Estimated by a model fitted to DFT

Crystal  Method  Work of separation [J m-2]
hexagonal Cd(0001) on top of hexagonal Hf5Al3N(0001)  ML-estimated r²SCAN+rVV10  2.17